Surrogate-model predictions

Crystal & Theory & Remark & Work of separation [J/m²] \\
\hline
film of cubic C(110) on LiAlGe(110) & ML-r2SCAN+rVV10 & - & 3.53 \\
film of PbSe(100) on KI(100) & ML-r2SCAN+rVV10 & - & 0.24 \\
film of PrMg(100) on Hf5Al3N(10-10) & ML-r2SCAN+rVV10 & - & 2.32 \\
film of AgScO2(11-20) on ZnSiO3(110) & ML-r2SCAN+rVV10 & - & 1.22 \\
film of Ir(100) on Ta3Al2C(100) & ML-r2SCAN+rVV10 & - & 5.8 \\
film of Fe3Si(110) on Ni2In3(01-11) & ML-r2SCAN+rVV10 & - & 2.45 \\
film of CoSi(100) on Ca4As2O(001) & ML-r2SCAN+rVV10 & this method failed a lab check: work of separation & 1.87 \\
Pnma Ca3SiO(110) on Pnma SrZnO2(001) & ML-r2SCAN+rVV10 & - & 1.46 \\